Machine-learning estimates for materials that may not exist

ML-r2SCAN run on Cs4Cu10Au5 (space group P4/n) finished: minimum unscreened plasma energy over polarizations = 1.71 eV
ML-r2SCAN run on CaHg2Sn2 (space group C2/m) finished: minimum unscreened plasma energy over polarizations = 2.48 eV
ML-r2SCAN run on Mg4Mn3Ni9C8 (space group P63/mmc) finished: minimum unscreened plasma energy over polarizations = 1.56 eV
ML-r2SCAN run on SrScGe3 (space group P63/mmc) finished: minimum unscreened plasma energy over polarizations = 2.60 eV
ML-r2SCAN run on Y3Ni4Si4 (space group Immm) finished: minimum unscreened plasma energy over polarizations = 3.04 eV
ML-r2SCAN run on Pd14SnAu (space group P4/mmm) finished: minimum unscreened plasma energy over polarizations = 4.42 eV
ML-r2SCAN+rVV10 run on Sc4Mo2S (space group R-3m) finished: minimum unscreened plasma energy over polarizations = 1.60 eV
ML-r2SCAN run on Sc3MnIr2 (space group P4/mmm) finished: minimum unscreened plasma energy over polarizations = 2.83 eV
ML-r2SCAN run on Ce4TaS (space group C2/m) finished: minimum unscreened plasma energy over polarizations = 1.87 eV
ML-r2SCAN run on YbPdAs (space group P-62m) finished: minimum unscreened plasma energy over polarizations = 1.83 eV
ML-r2SCAN run on Mg2NiIr3Sn4 (space group P-4m2) finished: minimum unscreened plasma energy over polarizations = 3.04 eV
ML-r2SCAN run on Sr2GeSi (space group Amm2) finished: minimum unscreened plasma energy over polarizations = 1.76 eV